Neither calculated nor measured, every value below is a machine-learned model's estimate of what the named method would find. Some random noise has been added.

With surrogate HSE06, the pair stabilization energy (energy saved by combining two neutral defects into a neutral complex) for Ga occupying one Zn site as a nearest neighbour of an extra Co atom between lattice sites in ZnTe is about 0.6 eV.
In this work, the incremental binding energy (separate cluster and interstitial minus the combined complex, all neutral) for a single Al3V defect in silicon with Cl at an interstitial site attached at the surrogate HSE06 level is 5.0 eV.
What does surrogate HSE06 give for the binding energy (drop in energy from two distant neutral defects to one neutral pair) of Ba occupying one Si site and the Be_Si substitutional defect side by side in HfSiO4 (I41/amd)? 1.9 eV.
For reference, the surrogate HSE06 binding energy (energy released when two neutral defects form a neutral pair) for Si (Fd-3m) containing substitutional Bi on the Si site and the Sr-on-Si substitution as nearest neighbours is about 2.07 eV.
Note that the surrogate r2SCAN segregation energy (final minus initial energy as the dopant leaves the semiconductor interior for the best interface site) for the Cr/Si(111) heterointerface hosting Zn at a site normally held by Si (remark: an idealized interface) is about -2.15 eV.
The table lists the surrogate r2SCAN interfacial segregation energy (energy at the preferred interface site, taking the semiconductor interior as zero) for one Mn atom in an interstitial position placed at the amorphous ScTaO4-on-Si(001) interface (remark: an idealized interface; a learned potential made the glass) as 0.7 eV.
Estimated relaxed work of separation (cost per unit area of detaching the film, with the impurity on the more favourable face) for Nb(110) on orthorhombic perovskite-type LaScO3(010) with C at 12.2 atoms per nm² where the two meet (remark: not checked against measurements) (surrogate r2SCAN): 1.96 J/m2.
When an extra Ta atom between lattice sites attached to the dopant-decorated vacancy SbV in silicon is treated with surrogate HSE06, the interstitial binding energy (relative to the existing neutral cluster and a distant neutral interstitial, positive if bound) is 3.0 eV.
Within the surrogate r2SCAN approximation, the segregation energy per dopant atom for In substituting for Ge located at the Ge(001)/Cu (fcc) boundary (remark: an idealized interface) takes the value -0.3 eV.
